Estimates for ideal, clean interfaces

Q: What does estimated r2SCAN+rVV10 give for the tetragonal TeO2 (100)/tetragonal NbBO4 (110) interface?
A: The work of interfacial separation is 0.2 J/m2.

Task: estimate the estimated r2SCAN+rVV10 result for P63/mmc Ta2GaC(0001) on Pm-3m TiRe(100).
Answer: work of interfacial separation 5.9 J/m2

Task: estimate the estimated r2SCAN+rVV10 result for the tetragonal Ta4N5 (001)/cubic TmAu (110) interface.
Answer: work of interfacial separation 2.6 J/m2

Q: What does estimated r2SCAN+rVV10 give for the cubic LiCl (100)/orthorhombic Sr3GeO (010) interface?
A: The work of interfacial separation is 0.7 J/m2.

Q: What does estimated r2SCAN+rVV10 give for the cubic Au (110)/hexagonal K3Bi (10-10) interface (remark: this method failed a lab check: work of separation)?
A: The work of interfacial separation is 1.2 J/m2.

Q: What does estimated r2SCAN+rVV10 give for Fm-3m TmN(100) on Pnna GeAsSe(001)?
A: The work of interfacial separation is 0.5 J/m2.

Task: estimate the estimated r2SCAN+rVV10 result for the cubic ErMg (111)/monoclinic NbSb2 (10-1) interface.
Answer: work of interfacial separation 2.4 J/m2

Q: What does estimated r2SCAN+rVV10 give for the hexagonal WN (0001)/cubic CsPbBr3 (100) interface (remark: this method failed a lab check: work of separation)?
A: The work of interfacial separation is 1.2 J/m2.